{"compound": "triclinic Yb₃VIr₄W₄O₂₄", "space_group": "#1", "method": "ML-HSE06", "predicted band-gap energy [eV]": 0.6}
{"compound": "TlCaP3O9", "space_group": "P-6c2", "method": "ML-r2SCAN", "electronic contribution to the dielectric constant from r2SCAN": 2.6}
{"compound": "tetragonal Sn", "space_group": "#141", "system": "Mg in dilute solid solution", "method": "ML-r2SCAN", "impurity solution energy relative to its pure element [eV]": 0.0}
{"compound": "SnO₂-ZnO-GeO₂ glass (molar ratio 56:30:14)", "method": "ML-r²SCAN+rVV10", "remark": "a learned potential made the glass", "formation energy [eV atom⁻¹]": -1.7}
{"compound": "cubic CsF (100) on top of fluorite-type PtIn₂ (110)", "method": "ML-r²SCAN+rVV10", "remark": "this method failed a lab check", "work of separation per unit area [J/m²]": 0.4}
{"compound": "monoclinic TaI₅", "space_group": "#9", "method": "ML-r²SCAN+rVV10", "hole effective mass mp* [m0]": 1.8}
{"compound": "monoclinic MnV₃Te₄W₁₃Au", "space_group": "#14", "method": "ML-r2SCAN", "plasma frequency [eV]": 2.7}
{"compound": "rhombohedral HgGeF₆", "space_group": "#148", "method": "ML-HSE06", "predicted band-gap energy [eV]": 4.7}
{"compound": "tetragonal Ti₃Ir₅B₂", "space_group": "#127", "method": "ML-r2SCAN", "B0 [GPa]": 278}
{"compound": "LaGaO₃ (120) (orthorhombic perovskite type) with a Co (0001) overlayer", "method": "ML-r²SCAN+rVV10 with HSE06 band edges", "Schottky barrier to the conduction band [eV]": 2.4}
{"compound": "tetragonal Sr₃NdF₉", "space_group": "#99", "method": "ML-HSE06", "ε∞": 2.2}
{"compound": "YSb on ZnO(10-10)", "method": "ML-r²SCAN with HSE06 band edges", "remark": "this method failed a lab check", "Schottky barrier to the conduction band [eV]": -0.2}
{"compound": "orthorhombic LiDy₂Ir₂", "space_group": "#71", "method": "ML-r2SCAN", "enthalpy of formation [eV atom⁻¹]": -0.7}
{"compound": "ZnS (001) covered by Cr₃B₄", "method": "ML-r²SCAN with HSE06 band edges", "remark": "this method failed a lab check", "Schottky barrier to the conduction band [eV]": 1.2}
{"compound": "ZrO2", "space_group": "P21/c", "system": "Zn on Zr's site", "method": "ML-PBE0", "remark": "further charges may be stable", "transition level ε(0/-) measured from the VBM [eV]": 1.2}
{"compound": "monoclinic InYSbAs", "space_group": "#6", "method": "ML-r²SCAN+rVV10", "remark": "without LO-TO splitting", "highest phonon wavenumber at q = 0 (without LO–TO splitting) [cm⁻¹]": 214}
{"compound": "(211)-oriented tetragonal Ta₄GaC₄ surface", "space_group": "#87", "method": "ML-BEEF-vdW, on RPBE's structures", "BEEF-vdW hydrogen adsorption energy E_ads [eV]": -0.3}
{"compound": "film of hexagonal Ta₃AlC₂ (0001) on TiO₂ (110) [P4₂/mnm]", "method": "ML-r²SCAN+rVV10 with HSE06 band edges", "remark": "this method failed a lab check", "Schottky barrier to the conduction band [eV]": 0.3}
{"compound": "SrLa5F17", "space_group": "Cm", "system": "(310) surface, from the bulk band edges", "method": "ML-HSE06", "E_vac − E_VBM [eV]": 9.5}
{"compound": "(010)-oriented monoclinic C₉H₄Br₃N surface", "space_group": "#14", "method": "an ML model of the study of adsorption in HSE06 (starting from r²SCAN+rVV10's structures)", "adsorption energy E_ads of CO calculated with the HSE06 hybrid functional [eV]": 0.0}
{"compound": "Al4(P2S6)3", "space_group": "C2", "system": "Br on S's site", "method": "ML-HSE06", "remark": "further charges may be stable", "transition level ε(+/0) measured from the VBM [eV]": 2.0}
{"compound": "O-terminated PtCoO₂ (011̄1) (delafossite type) with a Zr (0001) overlayer", "method": "ML-r²SCAN+rVV10", "remark": "this method failed a lab check", "interface separation energy [J/m²]": 5.1}
{"compound": "Sr4Gd3Sc9Rh4", "space_group": "Pm", "method": "ML-r2SCAN", "plasma frequency [eV]": 1.5}
{"compound": "monoclinic HoAl₃InFe₃O₂", "space_group": "#11", "method": "ML-r2SCAN", "plasma frequency [eV]": 1.9}